| compound | symmetry | case | theory | result |
|---|---|---|---|---|
| InPt2 | Cmcm, orthorhombic | (0 0 1) surface | an ML model of the study of adsorption in HSE06+D4 (starting from r²SCAN's structures) | adsorption energy of H by HSE06+D4 -0.7 eV |
| Bi2InTe4 | R-3m | (0001) surface | ML-RPBE | adsorption energy of H by RPBE 0.8 eV |
| YCoCu | Cmcm | (130) surface | an ML model of the study of adsorption in HSE06+D4 (starting from r²SCAN's structures) | adsorption energy of CH3 by HSE06+D4 0.0 eV |
| BaScSi | P4/nmm, tetragonal | (1 0 0) surface | ML-BEEF-vdW, on RPBE's structures | adsorption energy of CO by BEEF-vdW -2.0 eV |
| Pd5Zn4In | P4/mmm, tetragonal | (1 0 0) surface | an ML model of the study of adsorption in HSE06+D4 (starting from r²SCAN's structures) | adsorption energy of N by HSE06+D4 1.2 eV |
| CuBe | R-3m | (01-18) surface | an ML model of the study of adsorption in HSE06+D4 (starting from r²SCAN's structures) | adsorption energy of O by HSE06+D4 -1.7 eV |
| Sr3P2Se | P-3m1, trigonal | (10-12) surface | an ML model of the study of adsorption in HSE06 (starting from r²SCAN's structures) | adsorption energy of H by HSE06 0.0 eV |
| wurtzite-derived Mg2PN3 | - | (0 1 0) surface | an ML model of the study of adsorption in HSE06+D4 (starting from r²SCAN+rVV10's structures) | adsorption energy of S by HSE06+D4 -0.7 eV |
| HfPd3 | Pm-3m, cubic | (2 1 1) surface | ML-RPBE | adsorption energy of N by RPBE 0.2 eV |
| Ta4SiN3 | P63/mmc, hexagonal | (10-10) surface | ML-r²SCAN | adsorption energy of HCOO by r2SCAN -2.8 eV |
| Pd6ZnBi | P-6m2, hexagonal | (10-10) surface | ML-r²SCAN | adsorption energy of H by r2SCAN -0.5 eV |
| Ti2VN2 | P4/mmm, tetragonal | (0 0 1) surface | ML-r²SCAN | adsorption energy of S by r2SCAN -1.4 eV |
| Cu15Ge4 | I-43d, cubic | (1 1 1) surface | ML-r²SCAN | adsorption energy of S by r2SCAN -1.4 eV |
| Y3Sn | P63/mmc, hexagonal | (10-10) surface | ML-BEEF-vdW, on RPBE's structures | adsorption energy of O by BEEF-vdW -3.6 eV |
| YSc3W4O14 | Cm, monoclinic | (0 1 0) surface | an ML model of the study of adsorption in HSE06+D4 (starting from r²SCAN's structures) | adsorption energy of OH by HSE06+D4 -1.7 eV |
| Rb3BaSi4 | Pmmn, orthorhombic | (0 1 0) surface | ML-RPBE | adsorption energy of H by RPBE 0.2 eV |
| Cu2ZnP2Se5 | Cm | (010) surface | an ML model of the study of adsorption in HSE06+D4 (starting from r²SCAN's structures) | adsorption energy of O by HSE06+D4 0.9 eV |
| NaAg3Ti2Se6 | Cm, monoclinic | (1 0 -1) surface | ML-RPBE | adsorption energy of H by RPBE 0.6 eV |
| schiavinatoite (NbBO4) | - | (1 0 1) surface | an ML model of the study of adsorption in HSE06 (starting from r²SCAN's structures) | adsorption energy of OH by HSE06 2.2 eV |
| YSn2GeSi4 | Amm2, orthorhombic | (0 1 0) surface | an ML model of the study of adsorption in HSE06 (starting from r²SCAN's structures) | adsorption energy of H by HSE06 -0.3 eV |
| La8Cu3AgTe4 | P21/c, monoclinic | (1 1 1) surface | an ML model of the study of adsorption in HSE06+D4 (starting from r²SCAN's structures) | adsorption energy of CO by HSE06+D4 -2.4 eV |
| CuPt8 | I4/mmm, tetragonal | (3 0 1) surface | ML-BEEF-vdW, on RPBE's structures | adsorption energy of CO by BEEF-vdW -1.7 eV |
| Mg9IrAu8Ge9 | I-4m2, tetragonal | (1 0 0) surface | ML-RPBE | adsorption energy of H by RPBE -0.1 eV |
| CeNi2Si | P-1, triclinic | (1 0 -1) surface | ML-RPBE | adsorption energy of H by RPBE -0.6 eV |